Surrogate-model predictions

baddeleyite-type HfO2, nearest-neighbor Ta_Hf–Ni_i pair by estimated HSE06 -> complex binding energy for neutral pair from neutral constituents (energy cost of separating the pair) 0.41 eV